Learned estimates of DFT results for real and hypothetical materials (not calculations):

Formula	Functional	Remark	Result
Xe(111) [Fm-3m] on GaAs(111)A [F-43m], coincidence cell 2	ML-r2SCAN+rVV10 with HSE06 band edges	-	valence band offset (Xe relative to GaAs) -3.56 eV
InP(111)B [F-43m] on Rb2SnCl6(111) [Fm-3m]	ML-r2SCAN+rVV10 with HSE06 band edges	-	valence band offset (InP relative to Rb2SnCl6) 3.13 eV
SnO2(100) [P42/mnm] on SrCO3(001) [Pnma]	ML-r2SCAN+rVV10 with HSE06 band edges	-	valence band offset (SnO2 relative to SrCO3) -1.65 eV
BaSnO3(100) [Pm-3m] on RuP2(101) [Pnnm]	ML-r2SCAN+rVV10 with HSE06 band edges	-	valence band offset (BaSnO3 relative to RuP2) -2.39 eV
SrNb2O6(101) [P21/c] on AlP(111)B [F-43m], coincidence cell 3	ML-r2SCAN+rVV10 with HSE06 band edges	-	valence band offset (SrNb2O6 relative to AlP) -2.97 eV
CaSb2O6(11-20) [P-31m] on SnO2(100) [P42/mnm]	ML-r2SCAN+rVV10 with HSE06 band edges	-	valence band offset (CaSb2O6 relative to SnO2) -0.36 eV
MnTiO3(10-14) [R-3] on FeSi(110) [P213]	ML-r2SCAN+rVV10 with HSE06 band edges	-	valence band offset (MnTiO3 relative to FeSi) -1.66 eV
InSe(0001) [P63/mmc] on HfO2(010) [Pbca]	ML-r2SCAN+rVV10 with HSE06 band edges	-	valence band offset (InSe relative to HfO2) 2.62 eV
YNbO4(010) [C2/c] on Cu2HgSiSe4(010) [Pmn21]	ML-r2SCAN+rVV10 with HSE06 band edges	-	valence band offset (YNbO4 relative to Cu2HgSiSe4) -2.78 eV
CsAu(110) [Pm-3m] on Ca2SiO4(100) [Pnma]	ML-r2SCAN+rVV10 with HSE06 band edges	-	valence band offset (CsAu relative to Ca2SiO4) 2.76 eV
PrBr3(10-10) [P63/m] on RbNdS2(0001) [R-3m]	ML-r2SCAN+rVV10 with HSE06 band edges	4f levels left out	valence band offset (PrBr3 relative to RbNdS2) -3.37 eV
Cu2ZnSiTe4(001) [I-42m] on KAuO2(001) [Pmmm]	ML-r2SCAN+rVV10 with HSE06 band edges	-	valence band offset (Cu2ZnSiTe4 relative to KAuO2) 0.69 eV
Si3Ge(112) [P-4m2] [diamond structure (110)] on KYS2(10-14) [R-3m]	ML-r2SCAN+rVV10 with HSE06 band edges	-	valence band offset (Si3Ge relative to KYS2) 1.98 eV
PtO2(010) [Pnnm] on InP(110) [F-43m]	ML-r2SCAN+rVV10 with HSE06 band edges	-	valence band offset (PtO2 relative to InP) -0.40 eV
BiSe2(100) [C2/m] on Sr3As4(110) [Fdd2]	ML-r2SCAN+rVV10 with HSE06 band edges	-	valence band offset (BiSe2 relative to Sr3As4) -0.32 eV
ZrO2(100) [P42/nmc] on LaAlO3(01-12) [R-3c], coincidence cell 3	ML-r2SCAN+rVV10 with HSE06 band edges	-	valence band offset (ZrO2 relative to LaAlO3) -0.99 eV
K2S(110) [Fm-3m] on GaP(110) [F-43m]	ML-r2SCAN+rVV10 with HSE06 band edges	-	valence band offset (K2S relative to GaP) -1.63 eV
CaTiO3(001) [Pnma] on MoS2(0001) [P63/mmc]	ML-r2SCAN+rVV10 with HSE06 band edges	-	valence band offset (CaTiO3 relative to MoS2) -1.66 eV
CaO(100) [Fm-3m] on InP(100) [F-43m]	ML-r2SCAN+rVV10 with HSE06 band edges	-	valence band offset (CaO relative to InP) -1.99 eV
P2/c GdTaO4(010) on I-42d CuInS2(103)	ML-r2SCAN+rVV10 with HSE06 band edges	4f levels left out	valence band offset (GdTaO4 relative to CuInS2) -3.04 eV
P4mm BaTiO3(100) on Pnma Sb2Se3(100), fit 2	ML-r2SCAN+rVV10 with HSE06 band edges	-	valence band offset (BaTiO3 relative to Sb2Se3) -1.58 eV
Cs2TeCl6(100) [Fm-3m] on ZrSiO4(110) [I41/amd]	ML-r2SCAN+rVV10 with HSE06 band edges	-	valence band offset (Cs2TeCl6 relative to ZrSiO4) 2.09 eV
Ho2O2Se(0001) [P-3m1] on RbCaF3(110) [Pm-3m]	ML-r2SCAN+rVV10 with HSE06 band edges	4f levels left out	valence band offset (Ho2O2Se relative to RbCaF3) 5.08 eV
InP(100) [F-43m] on AlInN2(010) [Pmc21] [wurtzite (10-10)]	ML-r2SCAN+rVV10 with HSE06 band edges	-	valence band offset (InP relative to AlInN2) 1.02 eV
Ar(110) [Fm-3m] on Sr3SiO5(100) [P4/ncc]	ML-r2SCAN+rVV10 with HSE06 band edges	-	valence band offset (Ar relative to Sr3SiO5) -6.39 eV
Pbcn MgNb2O6(100) on Pnma LaInO3(110)	ML-r2SCAN+rVV10 with HSE06 band edges	-	valence band offset (MgNb2O6 relative to LaInO3) -0.86 eV
AgI(100) [F-43m] on NaYS2(10-14) [R-3m]	ML-r2SCAN+rVV10 with HSE06 band edges	-	valence band offset (AgI relative to NaYS2) 0.83 eV
Rb3AuO(100) [Pm-3m] on K2HgO2(001) [I4/mmm]	ML-r2SCAN+rVV10 with HSE06 band edges	-	valence band offset (Rb3AuO relative to K2HgO2) 1.59 eV
SrAl4O7(001) [C2/c] on TaVO5(100) [Pnma]	ML-r2SCAN+rVV10 with HSE06 band edges	-	valence band offset (SrAl4O7 relative to TaVO5) 0.60 eV
Cu2SiSe3(010) [Cc] on Bi2Se3(0001) [R-3m], coincidence cell 2	ML-r2SCAN+rVV10 with HSE06 band edges	-	valence band offset (Cu2SiSe3 relative to Bi2Se3) 0.37 eV
SrTiO3(100) [Pm-3m] on Ca4Sb2O(001) [I4/mmm]	ML-r2SCAN+rVV10 with HSE06 band edges	-	valence band offset (SrTiO3 relative to Ca4Sb2O) -3.45 eV
PtGeSe(010) [Pca21] on Ga2Te5(101) [I4/m]	ML-r2SCAN+rVV10 with HSE06 band edges	-	valence band offset (PtGeSe relative to Ga2Te5) -0.02 eV